Estimates for ideal, clean interfaces

## rhombohedral Cs2O(0001) on hexagonal AlN(0001)A
surrogate r2SCAN+rVV10 results
work of separation: 0.64 J/m²

## orthorhombic LaYO3(001) on sulvanite-type Cu3TaTe4(110)
surrogate r2SCAN+rVV10 results
work of separation: 0.8 J/m²

## Sb(0001)/CaMoO4(112) interface
surrogate r2SCAN+rVV10 results
remark: this method failed a lab check: a work of adhesion's change between two substrates
work of separation: 0.3 J/m²

## hexagonal Zr(0001) on cubic BaSnO3(100)
surrogate r2SCAN+rVV10 results
remark: this method failed a lab check: work of separation
work of separation: 4.19 J/m²

## cubic BaF2(111) on hexagonal CaP(10-10)
surrogate r2SCAN+rVV10 results
work of separation: 1.03 J/m²

## Fddd TiSi2(001) on Im-3m Nb(110)
surrogate r2SCAN+rVV10 results
work of separation: 4.4 J/m²

## P4/nmm BiOI(001) on P4/nmm LaCuOSe(101)
surrogate r2SCAN+rVV10 results
work of separation: 0.4 J/m²

## Fm-3m ThN(100) on Cmcm HfSi2(010)
surrogate r2SCAN+rVV10 results
work of separation: 3.92 J/m²

## monoclinic CoGe(110) on cubic Ca(100)
surrogate r2SCAN+rVV10 results
work of separation: 2.34 J/m²

## P-3m1 Ag2F(01-11) on Pmc21 InGaN2(010) [wurtzite (10-10)]
surrogate r2SCAN+rVV10 results
remark: this method failed a lab check: work of separation
work of separation: 1.54 J/m²

## cubic SiGe(110) on tetragonal Pb2ZrTiO6(110) [perovskite (100)]
surrogate r2SCAN+rVV10 results
work of separation: 1.14 J/m²

## cubic LaMg(100) on rhombohedral CdCN2(01-12)
surrogate r2SCAN+rVV10 results
remark: this method failed a lab check: work of separation
work of separation: 1.79 J/m²

## P4/mmm FeNi(001) on I4/mcm CuAl2(110)
surrogate r2SCAN+rVV10 results
work of separation: 3.36 J/m²

## Pb(001) on TaN-ended Ta2N(10−11) (ε-Fe2N structure)
surrogate r2SCAN+rVV10 results
remark: this method has passed no lab check, and failed one on pairs that react
work of separation: 1.53 J/m²

## anti-ThCr2Si2-type Gd2BiO2(101) on cubic Ir(100)
surrogate r2SCAN+rVV10 results
work of separation: 2.73 J/m²

## Fd-3m PrMg2(100) on Fm-3m BaS(100)
surrogate r2SCAN+rVV10 results
remark: this method failed a lab check: work of separation
work of separation: 0.91 J/m²

## monoclinic Ni3Sn4(100) on hexagonal GaN(0001)A
surrogate r2SCAN+rVV10 results
remark: this method failed a lab check: work of separation
work of separation: 2.08 J/m²

## Ni(001)/ZnGa2O4(001) interface
surrogate r2SCAN+rVV10 results
remark: this method failed a lab check: a work of adhesion's change between two substrates
work of separation: 1.73 J/m²

## tetragonal CdZnTe2(001) [zincblende (100)] on cubic PbSe(100)
surrogate r2SCAN+rVV10 results
work of separation: 0.57 J/m²

## Pd(111)/Sn-terminated CaSnO3(010) interface
surrogate r2SCAN+rVV10 results
remark: this method failed a lab check: a work of adhesion's change between two substrates
work of separation: 1.92 J/m²

## La(001)/AlN(11−20) interface
surrogate r2SCAN+rVV10 results
remark: this method failed its lab check
work of separation: 1.88 J/m²

## Cmcm ZrSi2(001) on F-43m ZnS(100)
surrogate r2SCAN+rVV10 results
remark: this method failed a lab check: work of separation
work of separation: 1.17 J/m²

## cubic Lu2Ti2O7(100) on scheelite HfGeO4(001)
surrogate r2SCAN+rVV10 results
work of separation: 1.55 J/m²

## Fm-3m Yb(100) on P-3m1 TiTe2(0001)
surrogate r2SCAN+rVV10 results
work of separation: 1.58 J/m²

## Pnma Sr2Sn(001) on I4/mmm Th2N2Te(102)
surrogate r2SCAN+rVV10 results
work of separation: 0.8 J/m²

## hexagonal NiSb(10-11) on rhombohedral CuGaO2(01-12)
surrogate r2SCAN+rVV10 results
remark: this method failed a lab check: work of separation
work of separation: 1.18 J/m²

## cubic HoTl(111) on cubic Ir(100)
surrogate r2SCAN+rVV10 results
work of separation: 4.38 J/m²

## I4/mcm Mo2B(211) on C2/c Pd5B2(100)
surrogate r2SCAN+rVV10 results
work of separation: 3.63 J/m²

## Fm-3m HfN(100) on Fd-3m LuIr2(100)
surrogate r2SCAN+rVV10 results
work of separation: 3.16 J/m²

## D0a Cu3Al(100) on orthorhombic Ag3Sn(100)
surrogate r2SCAN+rVV10 results
work of separation: 2.16 J/m²

## orthorhombic FeSe2(001) on cubic K2SiF6(111)
surrogate r2SCAN+rVV10 results
work of separation: 0.28 J/m²

## fluorite-type PtIn2(110) on hexagonal Pd2Ge(11-21)
surrogate r2SCAN+rVV10 results
work of separation: 2.13 J/m²